BaSO4 (space group Pnma), (210) surface, from the bulk band edges by ML-r2SCAN meta-GGA => valence band maximum below the vacuum level 7.8 eV
Fd-3m Pd13Te3(110) on I-4 ZnAl2Te4(100) by ML-r2SCAN+rVV10 with HSE06 band edges (remark: this method failed a lab check) => Φ_Bn 1.5 eV